{"formula": "Cs2HgPo2", "sg": "C2/m, monoclinic", "xc": "ML-r2SCAN+rVV10", "hole effective mass mh* [m₀]": 1.10}
{"formula": "Ca2CrRe2O12", "sg": "C2/c, monoclinic", "xc": "ML-DFT (r2SCAN)", "G [GPa]": 19.5}
{"formula": "AgCdAlS3", "sg": "Cm, monoclinic", "xc": "ML-r2SCAN+rVV10", "remark": "without LO-TO splitting", "highest phonon wavenumber at q = 0 (without LO–TO splitting) [cm⁻¹]": 466}
{"formula": "BaPd2SnS4", "sg": "I-42m", "xc": "ML-hybrid DFT (HSE06)", "predicted bandgap [eV]": 0.00}
{"formula": "C18H13NO2", "sg": "Pmn2_1, orthorhombic", "xc": "ML-hybrid DFT (HSE06)", "predicted bandgap [eV]": 3.37}
{"formula": "CoCu8Pt4Rh2Au9", "sg": "I4/mmm, tetragonal", "xc": "ML-DFT (r2SCAN)", "ΔEf [eV atom⁻¹]": -0.04}
{"formula": "ScTi3ZnCu", "sg": "P4mm", "case": "(110) surface", "xc": "ML-DFT (r2SCAN)", "work function [eV]": 3.86}
{"formula": "Sc3AlTe6", "sg": "P2_12_12, orthorhombic", "xc": "ML-DFT (r2SCAN)", "r2SCAN-calculated ε_inf": 10.8}
{"formula": "Li2V6C11", "sg": "Fmmm, orthorhombic", "xc": "ML-DFT (r2SCAN)", "Drude plasma frequency [eV]": 2.52}
{"formula": "Zr", "sg": "P6_3/mmc, hexagonal", "case": "dilute Co dopant", "xc": "ML-DFT (r2SCAN)", "heat of solution with respect to the pure elemental solute [eV]": 1.00}
{"formula": "Li2MnTe2", "sg": "P-3m1, trigonal", "xc": "ML-optB86b-vdW", "ΔEf [eV atom⁻¹]": -0.62}
{"formula": "Au(001) on MgF2(101) (rutile structure)", "xc": "ML-r2SCAN+rVV10 with HSE06 band edges", "ΦBn [eV]": 3.82}
{"formula": "Nd5TlB6Sb2O22", "sg": "C2/c, monoclinic", "xc": "ML-hybrid DFT (HSE06)", "remark": "4f levels left out", "predicted bandgap [eV]": 4.71}
{"formula": "SrY4Si5O17", "sg": "P2_1/m, monoclinic", "case": "Y-on-Sr antisite defect (YSr), under the most favorable growth conditions for the defect", "xc": "ML-r2SCAN with HSE06 band edges", "remark": "further charges may be stable", "midgap formation energy [eV]": -0.48}
{"formula": "Hg2Sb3Br", "sg": "C2/c, monoclinic", "xc": "ML-r2SCAN+rVV10", "average electron effective mass [m₀]": 0.258}
{"formula": "amorphous Cu60Al20Ta12Sc8 oxynitride with 40% N", "xc": "ML-DFT (r2SCAN)", "remark": "a learned potential made the glass", "predicted gap with tail states [eV]": 2.26}
{"formula": "largely disordered CaW–Al2O3 interface, with 4.5 O/nm² at the interface", "xc": "ML-DFT (r2SCAN)", "remark": "a learned potential made the glass; this method failed a lab check", "effective work function of the metal on the dielectric [eV]": 3.14}
{"formula": "AgSb2NbTe2O10", "sg": "P-1", "xc": "ML-hybrid DFT (HSE06)", "predicted bandgap [eV]": 3.29}
{"formula": "amorphous In19K30Se51", "xc": "ML-r2SCAN+rVV10", "remark": "a learned potential made the glass", "density ρ [g/cm^3]": 4.40}
{"formula": "amorphous Ge0.71Y0.17La0.12O1.855", "xc": "ML-hybrid DFT (HSE06)", "remark": "a learned potential made the glass", "predicted gap with tail states [eV]": 4.82}
{"formula": "La3Co–ZrO2 interface", "xc": "ML-DFT (r2SCAN)", "remark": "a learned potential made the glass; this method failed a lab check", "effective work function of the metal on the dielectric [eV]": 3.57}
{"formula": "Zr0.2Hf0.8O2 deposited on 3C-SiC", "xc": "ML-r2SCAN with hybrid band edges", "remark": "a learned potential made the glass; this method failed a lab check", "conduction band offset (Hf0.8Zr0.2O2 minus 3C-SiC) [eV]": 2.30}
{"formula": "CrPd12Au3", "sg": "P4/mmm, tetragonal", "xc": "ML-DFT (r2SCAN)", "bulk modulus [GPa]": 175}
{"formula": "Hf0.6Al0.4O1.8 deposited on WS2 monolayer", "xc": "ML-r2SCAN with hybrid band edges", "remark": "a learned potential made the glass; this method failed a lab check", "conduction band offset (Hf0.6Al0.4O1.8 minus WS2) [eV]": 1.97}